Predictions of a model fitted to DFT for known or invented materials (not first-principles results)

[ML-DFT (r2SCAN)] trigonal BaF6NaTl (P-31c, #163): predicted minimum direct band gap with spin-orbit coupling = 4.55 eV
[ML-DFT (r2SCAN)] NaBiO2 (Fd-3m): predicted smallest direct gap = 2.61 eV